Estimates, from a fitted model

For each compound: ML-estimated band gap [eV]; ML-estimated hardness [HV]; ML-estimated highest Γ-point phonon frequency [meV]; ML-estimated static dielectric constant
Sr(InSe$_2$)$_2$: 2.4 165 29 11.4
Cd$_{0.03}$In$_{0.98}$Te$_{0.02}$As$_{0.97}$: 0.52 371 27 15.1
Sb$_{0.7105}$Ga$_{0.3045}$S$_2$: 1.8 166 50 34.7
Tl$_2$Te$_{0.98}$S$_{0.02}$Br$_6$: 2.1 63 25 15.7
EuAg2SnSe4: 1.5 138 28 13.7
Li$_5$GaS$_4$: 3.9 261 57 8.7
CaBi2CuO5: 1.7 366 81 20.3
cesium strontium chloride (CsSrCl$_3$): 7.8 40.8 28 7.4
Cs2Mg3Te4: 3.2 115 34 8.6
PbO$_{0.1}$Se$_{0.9}$ (Fm$\bar{3}$m): 0.30 58 8.4 264
RbCl$_2$F$_7$: 3.9 79 90 4.81
Cs$_{11}$KO$_{16}$V$_4$: 4.0 184 100 8.5
Y$_{0.796}$Sc$_{0.199}$Eu$_{0.005}$P$_{0.1}$V$_{0.9}$O$_4$ (I4$_1$/amd): 3.6 696 120 11.2
Dy$_2$MnNb$_2$S$_9$: 1.3 367 52 20.0
K$_5$Br$_2$N: 1.5 68 42 7.7
Ag$_2$RuO$_3$: 0.8 390 78 14.9